Estimated by a model fitted to DFT

Calculations on an extra, interstitial B atom beside Mg replacing a B atom in zinc-blende BAs with ML-HSE06 yield a binding energy (positive if they attract) (Fermi level at the valence band's top) of 1.04 eV. With ML-r2SCAN, we obtain for F migration by the vacancy mechanism in CdTe in F-43m (zinc-blende, on Te's site, paired with a vacancy of Te, charge +1) a migration enthalpy of 1.64 eV. With estimated HSE06, we obtain for the Li_Mg-Cr_i pair in MgO in Fm-3m (remark: shallow levels aren't counted) a ε(0/-1) measured down from the conduction band edge of 0.95 eV. Calculations on Ga on O's site next to interstitial Cr in alpha-quartz SiO2 in P3221 with estimated HSE06 (remark: shallow levels aren't counted) yield a 0/-1 ionization level above the VBM of 6.2 eV. Calculations on Sn substituting for Ge beside an O atom occupying a Si site in SiGe, ordered as zinc blende (the real alloy is random) with ML-predicted HSE06 yield a binding energy (Fermi level at mid-gap) of 0.73 eV. Calculations on a vacant S site as a nearest neighbour of substitutional Mg on the Mo site in 2H-MoS2 with ML-predicted HSE06 yield a stabilization energy of the pair in Mg_Mo(-2) + v_S(-1) → Mg_Mo–v_S(-3) of 0.35 eV. Calculations on the Fe_Hf substitutional defect immediately neighbouring a vacant Si site in hafnon, HfSiO4 with estimated HSE06 yield a complex binding energy with E_F at the conduction band's bottom of -2.14 eV. Calculations on O on La's site next to Ta on La's site in rhombohedral LaAlO3 with ML-HSE06 (remark: shallow levels aren't counted) yield a ε(0/-1) above the valence band maximum of 3.21 eV. Calculations on the 1NN complex of the Cd-on-Si substitution with one B atom in place of a host Si atom in β-Si3N4 with ML-estimated HSE06 yield a defect-pair binding energy for B_Si(0) + Cd_Si(-1) → B_Si–Cd_Si(-1) of 0.87 eV. Calculations on a complex of substitutional Mg on the Zn sublattice and a Sb_Zn substitution in InGaZnO4 in P2/m (an ordered alloy) with ML-estimated HSE06 (remark: shallow levels aren't counted) yield a location of ε(+3/+2) above the valence band edge of 2.04 eV. With ML-predicted HSE06, we obtain for W on Hf's site next to a vacancy of Hf in Hf0.5Zr0.5O2 in hafnia's polar orthorhombic form, with Hf and Zr in alternate (001) planes a charge-conserving binding energy for W_Hf(+1) + v_Hf(-4) → W_Hf–v_Hf(-3) of 1.03 eV. With ML-predicted HSE06, we obtain for a V_Al vacancy next to an extra, interstitial cobalt atom in α-Al2O3 (remark: shallow levels aren't counted) a +1/0 level, VBM-referenced of 1.47 eV. With ML-predicted HSE06, we obtain for an interstitial H atom directly beside one Co atom in an interstitial position in 2H-WSe2 a binding energy (Fermi level at the valence band's top) of -0.31 eV. With ML-HSE06, we obtain for Mo substituting for In with the Be_In substitutional defect as its nearest neighbour in bixbyite In2O3 a binding energy (attraction positive) for Be_In(-1) + Mo_In(+2) → Be_In–Mo_In(+1) of 1.04 eV. With ML-predicted r2SCAN, we obtain for F_int(+1) in orthorhombic Si2N2O a migration barrier of 1.27 eV. With ML-predicted HSE06, we obtain for the Nb-on-Ce substitution paired with a single P atom replacing O at nearest-neighbour distance in cubic CeO2 (remark: shallow levels aren't counted) a transition level above valence band (+6/+4) of 1.51 eV. With ML-HSE06, we obtain for a Ni interstitial beside C substituting for Si in zinc-blende SiC (remark: shallow levels aren't counted) a ε(+1/0) referenced to the valence band edge of 1.13 eV. Calculations on interstitial Co next to interstitial H in silicon with estimated HSE06 yield a binding energy for all-neutral constituents of 1.71 eV. With ML-predicted r2SCAN, we obtain for the Pd interstitial in charge state 0 in CaF2 in Fm-3m (fluorite-type) a migration barrier of 0.87 eV. With ML-estimated r2SCAN, we obtain for N migration by the interstitial mechanism in LiTaO3 in R3c (rhombohedral, charge -1) a migration energy of 0.98 eV. Calculations on Co_i(0) in anatase TiO2 with ML-predicted r2SCAN yield a long-range migration barrier of 0.62 eV. With ML-estimated HSE06, we obtain for the I_O-In_Zr complex in monoclinic ZrO2 in P21/c a binding energy (attraction positive) for I_O(-1) + In_Zr(-1) → I_O–In_Zr(-2) of 0.67 eV. Calculations on the -4 state of Zr_Ga + V_Ga complex in GaSb (zinc-blende) with estimated r2SCAN yield a migration barrier of 2.02 eV. Calculations on Ca substituting for Ga immediately neighbouring Cr at an interstitial site in β-Ga2O3 with ML-estimated HSE06 (remark: shallow levels aren't counted) yield a transition level above valence band (+3/+2) of 0.22 eV. With estimated r2SCAN, we obtain for ruthenium migration by the interstitial mechanism in ZnSe in F-43m (zinc-blende, charge +2) a migration barrier of 1.08 eV. With estimated HSE06, we obtain for Sb occupying one Zn site adjacent to a vacant Zn site in wurtzite ZnO in P63mc a stabilization energy of the pair in Sb_Zn(+3) + v_Zn(-2) → Sb_Zn–v_Zn(+1) of 3.16 eV. With estimated HSE06, we obtain for an interstitial Cu atom next to Li at an interstitial site in monoclinic HfO2 (remark: shallow levels aren't counted) a ε(+4/+3) − E_V of 0.46 eV. Calculations on the Be_i-Cr_i complex in zinc-blende GaP with ML-estimated HSE06 (remark: shallow levels aren't counted) yield a transition level above valence band (+2/+1) of 0.91 eV. With estimated HSE06, we obtain for Ga substituting for La next to interstitial vanadium in A-La2O3 a pairing energy for (Ga_La–vanadium_i) (q = 0) from Ga_La (q = 0) + vanadium_i (q = 0) (positive = bound) of 1.04 eV. With ML-HSE06, we obtain for a missing arsenic atom beside substitutional niobium on the aluminum sublattice in B3 AlAs a binding energy (positive if they attract) (Nb_Al(-1) + v_As(-1) → Nb_Al–v_As(-2)) of 1.41 eV. With ML-predicted HSE06, we obtain for the Be_B-Ge_B pair in h-BN in P63/mmc (remark: shallow levels aren't counted) a E_C − ε(+1/0) of 5.49 eV. Calculations on Br migration by the interstitial mechanism in SnO in P4/nmm (tetragonal, charge -1) with surrogate HSE06 yield a hopping barrier for long-range diffusion of 0.28 eV.